These calculated values have been blurred a little, so none is exact

monoclinic ZrO2 (P21/c), defect pair of a Ti substitutional on Zr and an interstitial F atom (Ti_Zr–F_i) / approximate HSE (remark: Ti_Zr–F_i(+1) can rearrange into a lower defect; Ti_Zr–F_i(+1) is lower with its parts further apart; the host may rearrange around Ti_Zr–F_i(+1); a lower state of Ti_Zr–F_i(+1) may be missing; Ti_Zr–F_i can rearrange into a lower defect; the host may rearrange around Ti_Zr(+2); F_i(+1) can rearrange into a lower defect; F_i can rearrange into a lower defect) / binding energy (positive if they attract) (Fermi level at the host's own trapped hole's level): -0.44 eV
cubic BAs (F-43m), As on the B site (AsB) / approximate HSE / transition level above valence band (+2/+1): 0.55 eV
zinc-blende GaSb (F-43m), Si on Sb's site next to a vacancy of Ga / approximate HSE (remark: Si_Sb–v_Ga can rearrange into a lower defect) / binding energy (positive if they attract) (Si_Sb(-1) + v_Ga(-2) → Si_Sb–v_Ga(-3)): -0.42 eV
bixbyite Y2O3, S_i migration, q = -2 / approximate HSE (remark: In r2SCAN a form with the displaced host atom further from the guest, or the host further rearranged, lies up to 1.1 eV below the lowest compact form) / migration barrier (in all three dimensions): 1.69 eV
4H-SiC (P63mc), defect pair of interstitial C and an interstitial F atom (C_i–F_i) / approximate HSE (remark: the host may rearrange around C_i–F_i(+1); the host may rearrange around C_i–F_i(0)) / transition level above valence band (+1/0): 1.96 eV
YOF (R-3m), Sn migration by the interstitial mechanism, rhombohedral, charge 0 / approximate r²SCAN (remark: The r2SCAN search in the smaller supercell gave a path whose top lies 0.5 eV above this path's highest saddle in that same cell; In r2SCAN another form that isn't compact lies up to 0.6 eV below the one that the barrier counts from; In r2SCAN the search met a form with two or more host atoms on other elements' sites, 2.4 eV under the path's top; The lowest form's or the saddle's largest moves, in the smaller cell and then in HSE06, add up to over 0.8 Å, so HSE06's value is less sure) / migration barrier (within the (0 0 1) plane): 1.32 eV
GaN, defect pair of a P substitutional on N and an interstitial H atom (P_N–H_i) / approximate HSE / transition level above valence band (+1/-1): 2.45 eV
CuAu-I ordered InGaAs2 (P-4m2), defect pair of a Be substitutional on Ga and an In-site vacancy (BeGa–VIn), ordered arrangement of the alloy atoms / approximate HSE (remark: Be_Ga–v_In(0) can rearrange into a lower defect; the host may rearrange around Be_Ga–v_In(0); Be_Ga–v_In can rearrange into a lower defect; v_In can rearrange into a lower defect) / binding energy (positive if they attract) (Be_Ga(-1) + v_In(0) + h⁺ → Be_Ga–v_In(0)): 1 eV
HfZrO4 (Pc), defect pair of a C substitutional on O and a C substitutional on O (CO–CO), ordered arrangement of the alloy atoms / approximate HSE (remark: the host may rearrange around C_O–C_O(+8); C_O–C_O(+8) may not be converged; the host may rearrange around C_O(+4); a level of C_O–C_O may be missing) / binding energy (positive if they attract) (C_O(+4) + C_O(+4) → C_O–C_O(+8)): -0.32 eV
MgO, defect pair of a Sc substitutional on Mg and a Mg-site vacancy (ScMg–VMg) / approximate HSE / transition level above valence band (+1/0): 0.35 eV
GaAs, defect pair of a B substitutional on Ga and an interstitial H atom (B_Ga–H_i) / approximate HSE / binding energy (positive if they attract) (B_Ga(0) + H_i(-1) → B_Ga–H_i(-1)): 1.08 eV
monoclinic HfO2 (P21/c), defect pair of a N substitutional on O and a Si substitutional on Hf (NO–SiHf) / approximate HSE (remark: N_O–Si_Hf(+5) can rearrange into a lower defect; N_O–Si_Hf(+4) has rearranged away from the named sites) / transition level above valence band (+5/+4): -0.16 eV
corundum Al2O3, K_i migration, q = +1 / approximate r²SCAN / migration barrier (within the (0 0 1) plane): 3.03 eV
hexagonal La2O3 (P-3m1), Y on La's site next to interstitial H / approximate HSE / binding energy (positive if they attract) (Y_La(0) + H_i(-1) → Y_La–H_i(-1)): 0.15 eV
tetragonal GeO2, defect pair of an Al substitutional on Ge and a Ga substitutional on Ge (AlGe–GaGe) / approximate HSE / binding energy (positive if they attract) (Al_Ge(0) + Ga_Ge(-1) → Al_Ge–Ga_Ge(-1)): 0.38 eV
C (Fd-3m), defect pair of a substitutional Be dopant and a substitutional Be dopant (BeC–BeC) / approximate HSE / transition level above valence band (+1/0): -0.38 eV
GaP, Hf_i migration, q = 0, unpaired electrons: 2 / approximate r²SCAN / migration barrier (in all three dimensions): 0.71 eV
Si, defect pair of a substitutional Au dopant and a substitutional Bi dopant (AuSi–BiSi) / approximate HSE / transition level above valence band (0/-1): 0.58 eV
monoclinic Ga2O3, defect pair of a Zn substitutional on Ga and a Zn substitutional on Ga (ZnGa–ZnGa) / approximate HSE (remark: the host may rearrange around Zn_Ga–Zn_Ga(+1)) / transition level above valence band (+1/0): 1.4 eV
zinc-blende SiGe, defect pair of a Sn substitutional on Ge and a Si-site vacancy (SnGe–VSi), ordered arrangement of the alloy atoms / approximate HSE (remark: Sn_Ge(0) can rearrange into a lower defect) / binding energy (positive if they attract) (Sn_Ge(0) + v_Si(0) → Sn_Ge–v_Si(0)): 0.29 eV
wurtzite BeO, Cl_i migration, q = +1 / approximate HSE / migration barrier (within the (0 0 1) plane): 1.67 eV
cubic Sc2O3 (Ia-3), Sc-site vacancy (VSc) / approximate HSE (remark: the host may rearrange around v_Sc(+2); the host may rearrange around v_Sc(+1); a lower state of v_Sc(+2) may be missing) / transition level above valence band (+2/+1): 0.81 eV
InGaZnO4 (P2/m), defect pair of a Mg substitutional on Zn and a Ga-site vacancy (MgZn–VGa), ordered arrangement of the alloy atoms / approximate HSE (remark: the host may rearrange around Mg_Zn–v_Ga(0); the host may rearrange around v_Ga(0); v_Ga can rearrange into a lower defect) / binding energy (positive if they attract) (Mg_Zn(0) + v_Ga(0) → Mg_Zn–v_Ga(0)): 0.01 eV
zinc-blende AlAs (F-43m), Te on As's site next to Te on As's site / approximate HSE (remark: the host may rearrange around Te_As–Te_As(0)) / transition level above valence band (+2/0): 1.7 eV
rock-salt TiC, O_i migration / approximate r²SCAN / migration barrier (in all three dimensions): 4.63 eV
hexagonal BN, Ag_i migration, q = +1 / approximate HSE / migration barrier (within the (0 0 1) plane): 0.55 eV
wurtzite AlN (P63mc), C on N's site next to Ga on Al's site / approximate HSE / binding energy (positive if they attract) (C_N(-1) + Ga_Al(0) → C_N–Ga_Al(-1)): 0.5 eV
α-quartz SiO2, defect pair of a C substitutional on O and a Sn substitutional on Si (CO–SnSi) / approximate HSE / transition level above valence band (0/-1): 4.55 eV
bulk 2H-WS2, Mo_i migration, q = +1, unpaired electrons: 5 / approximate HSE (remark: r2SCAN's barrier changed by -0.10 eV from the smaller supercell to the larger, so it may not be converged in the cell's size) / migration barrier (within the (0 0 1) plane): 0.33 eV
HfSiO4 (I41/amd), defect pair of a N substitutional on O and a Ti substitutional on Hf (NO–TiHf) / approximate HSE (remark: N_O–Ti_Hf(+5) may not be converged; the host may rearrange around N_O–Ti_Hf(+5); N_O(+5) may not be converged; the host may rearrange around N_O(+5)) / binding energy (positive if they attract) (N_O(+5) + Ti_Hf(0) → N_O–Ti_Hf(+5)): 0.59 eV
ZnTe, Li_i migration, q = +1 / approximate r²SCAN / migration barrier (in all three dimensions): 0.12 eV